Rough figures, taken from calculations and perturbed at random

- monoclinic hafnium dioxide, substitutional Si impurity at the Hf site complexed with a substitutional N impurity at the O site (Si_Hf–N_O): approximate HSE06 (remark: some electrons of N_O–Si_Hf(-3) may be the host's own; some electrons of Si_Hf(-2) may be the host's own) binding energy (positive if they attract) (Fermi level at the conduction band's bottom) -0.3 eV